{"compound": "ScRu/InAlP2 (001) stack", "method": "ML-r²SCAN with HSE06 band edges", "remark": "this method failed a lab check", "electron barrier [eV]": 0.9}
{"compound": "ScPd2Ga/Ge (001) stack", "method": "ML-r²SCAN with HSE06 band edges", "remark": "this method failed a lab check", "electron barrier [eV]": 0.4}
{"compound": "ScCu2Ga/InGaP2 (001) stack", "method": "ML-r²SCAN with HSE06 band edges", "remark": "this method failed a lab check", "electron barrier [eV]": 0.5}
{"compound": "Fe2As/AlN (0001) stack", "method": "ML-r²SCAN with HSE06 band edges", "remark": "this method failed a lab check", "electron barrier [eV]": 1.9}
{"compound": "Fe3Si/GaN (000-1) stack", "method": "ML-r²SCAN with HSE06 band edges", "remark": "this method failed a lab check", "electron barrier [eV]": 0.5}
{"compound": "CoSn2/β-Ga2O3 (-201) stack", "method": "ML-r²SCAN with HSE06 band edges", "remark": "this method failed a lab check", "electron barrier [eV]": 0.5}
{"compound": "PtAl2/Ge (001) stack", "method": "ML-r²SCAN with HSE06 band edges", "remark": "this method failed a lab check", "electron barrier [eV]": 0.7}
{"compound": "HfN/AlGaN2 (10-10) stack", "method": "ML-r²SCAN with HSE06 band edges", "remark": "this method failed a lab check", "electron barrier [eV]": 1.3}
{"compound": "CaSn3/AlGaAs2 (110) stack", "method": "ML-r²SCAN with HSE06 band edges", "remark": "this method failed a lab check", "electron barrier [eV]": 1.0}
{"compound": "Pt3Te4 on GaN(000-1)", "method": "ML-r²SCAN with HSE06 band edges", "remark": "this method failed a lab check", "electron barrier [eV]": 2.5}
{"compound": "VIr3 on c-BN(110)", "method": "ML-r²SCAN with HSE06 band edges", "remark": "this method failed a lab check", "electron barrier [eV]": 3.3}
{"compound": "Mo2B/ZnO (10-10) stack", "method": "ML-r²SCAN with HSE06 band edges", "remark": "this method failed a lab check", "electron barrier [eV]": 0.0}